Machine-learning estimates, not calculations

Compound & Method & Remark & Work of separation (WoS) [J/m²] \\
\hline
I4/mcm Ta2B(001) on I-42d AgGaS2(101) & ML-predicted r2SCAN+rVV10 & this method failed a lab check: work of separation & 3.03 \\
Fm-3m Co2FeAl(100) grown on Pm-3m HfIr3(111) & ML-predicted r2SCAN+rVV10 & - & 4.53 \\
Fm-3m TiC(100) on I4/m Ti5Te4(110) & ML-predicted r2SCAN+rVV10 & - & 0.89 \\
R-3m LiPb(10-11) grown on R3m InSe(0001) & ML-predicted r2SCAN+rVV10 & this method failed a lab check: work of separation & 0.63 \\
Pnma BaI2(100) on R-3c NaNO3(10-11) & ML-predicted r2SCAN+rVV10 & - & 0.38 \\
P6/mmm YCu5(10-10) grown on Fm-3m TiN(100) & ML-predicted r2SCAN+rVV10 & - & 1.6 \\
I4/mmm BaO2(001) on R-3m YOF(0001) & ML-predicted r2SCAN+rVV10 & - & 0.39 \\
Pm-3m CoAl(110) grown on Fm-3m Rb2SnCl6(110) & ML-predicted r2SCAN+rVV10 & this method failed a lab check: work of separation & 0.79 \\